NaMgGa3 (space group I-4m2, tetragonal); ML-r²SCAN; ωp,max: 5.51 eV
Ru2Zn6Al (space group C2/m, monoclinic); ML-r²SCAN; ωp,max: 4.66 eV